Estimates for ideal, clean interfaces

CrB(010)/Pt(100) interface; surrogate r2SCAN+rVV10; work of separation (WoS) 6.44 J/m^2